Q: What does ML-r²SCAN give for Y₁₀S₁₉(1 0 1) [P4₂/n, #86] (from the bulk band edges)?
A: The ionization potential is 5.13 eV.

Q: What does ML-r²SCAN give for the (100) surface of Y2Be2RuO7 [P-421m] (from the bulk band edges)?
A: The ionization potential is 4.53 eV.

Task: estimate the ML-HSE result for PbTcCl₆(1 1 0) [C2/m, #12] (from the bulk band edges).
Answer: ionization potential 7.74 eV

Q: What does ML-r²SCAN+U give for the (1 1 1) surface plane of cobaltic fluoride (CoF₃) [Pm3̄m, #221] (from the bulk band edges)?
A: The ionization potential is 10.62 eV.

Q: What does ML-HSE give for Ba₂LaSbO₆(0 0 1) [P4̄m2, #115] (from the bulk band edges)?
A: The ionization potential is 4.76 eV.

Q: What does ML-r²SCAN give for the (0 1 1) surface plane of strontium titanium trioxide (SrTiO₃) [Imma, #74] (from the bulk band edges)?
A: The ionization potential is 6.28 eV.

Task: estimate the ML-r²SCAN result for CdMnGa₄S₈(1 0 1) [P4̄, #81] (from the bulk band edges).
Answer: ionization potential 6.56 eV

Q: What does ML-r²SCAN+U give for MgSnF₄(0 0 1) [P1̄, #2] (from the bulk band edges)?
A: The ionization potential is 6.00 eV.